stannite Cu2CdSnTe4(001) with a tetragonal SnO2(100) overlayer
functional: ML-r2SCAN+rVV10 with HSE06 band edges
valence band offset Ev(film) − Ev(substrate): -3.2 eV

Pm-3m KZnF3(100) on P-3m1 Tm2O2S(01-11)
functional: ML-r2SCAN+rVV10 with HSE06 band edges
remark: 4f levels left out
valence band offset Ev(film) − Ev(substrate): -3.0 eV